Tl$_{2}$AgBr$_{2}$Cl (space group No. 197) was studied in ML-HSE, where its estimated bandgap energy equals 3.24 eV.

Within ML-DD-RSH-CAM with spin-orbit coupling, Li$_{3}$SbS$_{4}$ (space group No. 31) is found to have an estimated bandgap energy of 4.38 eV.

Within ML-HSE, EuPd$_{2}$In$_{2}$ (space group No. 139) is found to have an estimated bandgap energy of 0.00 eV.

Within ML-HSE, Zn$_{8}$Hg$_{7}$TcTe$_{16}$ (space group No. 4) is found to have an estimated bandgap energy of 0.92 eV.

In$_{24}$PV$_{7}$O$_{56}$ (space group No. 42) was studied in ML-HSE, where its estimated bandgap energy equals 2.88 eV.

ordered Ba$_{6}$Hf$_{0.75}$Zr$_{0.25}$O$_{8}$ (space group No. 2) was studied in ML-G0W0 with spin-orbit coupling, where its estimated bandgap energy equals 4.50 eV.

Within ML-HSE, CaGaTaO$_{5}$ (space group No. 15) is found to have an estimated bandgap energy of 5.34 eV.

Within ML-DD-RSH-CAM with spin-orbit coupling, LaLuSi$_{2}$Se$_{6}$ (space group No. 146) is found to have an estimated bandgap energy of 3.07 eV.

CsLuMgTe3 (space group Cmcm) was studied in ML-HSE, where its estimated bandgap energy equals 2.45 eV.

ordered AlGaSn$_{0.5}$Si$_{0.5}$As$_{2}$ (space group No. 71) was studied in ML-HSE, where its estimated bandgap energy equals 1.25 eV.

Within ML-HSE, NaLi2In3Rh4F24 (space group I4mm) is found to have an estimated bandgap energy of 3.41 eV.

RhGeF$_{5}$ (space group No. 71) was studied in ML-HSE, where its estimated bandgap energy equals 2.61 eV.

Within ML-HSE, LaCu$_{2}$ScO$_{2}$Te$_{2}$ (space group No. 5) is found to have an estimated bandgap energy of 1.89 eV.

Within ML-HSE, MgAtBr (space group No. 12) is found to have an estimated bandgap energy of 3.55 eV.

Within ML-HSE, NbP$_{4}$S$_{10}$Cl$_{5}$ (space group No. 2) is found to have an estimated bandgap energy of 2.51 eV.

SrGa$_{7}$CuTc$_{3}$Sn$_{3}$ (space group No. 47) was studied in ML-HSE, where its estimated bandgap energy equals 0.00 eV.

ordered NaNdSnTe$_{1.5}$S$_{1.5}$ (space group No. 2) was studied in ML-HSE (remark: 4f levels left out), where its estimated bandgap energy equals 1.44 eV.

Within ML-HSE, La$_{2}$Np$_{2}$OF$_{6}$ (space group No. 221) is found to have an estimated bandgap energy of 0.20 eV.

Pu$_{4}$MgTi$_{3}$Al$_{6}$O$_{6}$ (space group No. 107) was studied in ML-HSE, where its estimated bandgap energy equals 0.00 eV.

Within ML-HSE, CsRbLiPuCl$_{6}$ (space group No. 156) is found to have an estimated bandgap energy of 3.59 eV.

Within ML-HSE, ScGa$_{7}$O$_{8}$F$_{8}$ (space group No. 123) is found to have an estimated bandgap energy of 4.54 eV.

RuSiON5H12F7 (space group Pc) was studied in ML-HSE, where its estimated bandgap energy equals 4.34 eV.

Within ML-HSE, Pd2[B3O3(OH)6](OH)·3H2O (space group P-1) is found to have an estimated bandgap energy of 3.76 eV.

Within ML-HSE, Ca2CuO2I2 (space group I4/mmm) is found to have an estimated bandgap energy of 2.28 eV.

Ti$_{4}$Zn$_{5}$Ge$_{2}$Au$_{5}$ (space group No. 55) was studied in ML-HSE, where its estimated bandgap energy equals 0.00 eV.

Within ML-HSE, Tl$_{2}$V$_{3}$Br$_{8}$ (space group No. 12) is found to have an estimated bandgap energy of 3.35 eV.

Fr$_{3}$HfAg$_{2}$PdCl$_{10}$ (space group No. 121) was studied in ML-HSE, where its estimated bandgap energy equals 1.18 eV.

FrRb$_{2}$V$_{3}$O$_{3}$F$_{12}$ (space group No. 62) was studied in ML-HSE, where its estimated bandgap energy equals 5.24 eV.

Within ML-HSE, AgSc$_{5}$O$_{8}$ (space group No. 216) is found to have an estimated bandgap energy of 4.11 eV.

Within ML-HSE, TaO$_{2}$Cl (space group No. 63) is found to have an estimated bandgap energy of 3.65 eV.

Cs$_{2}$Pt$_{2}$O$_{3}$ (space group No. 166) was studied in ML-HSE, where its estimated bandgap energy equals 2.37 eV.

LiSbS2 (space group C222) was studied in ML-HSE, where its estimated bandgap energy equals 1.49 eV.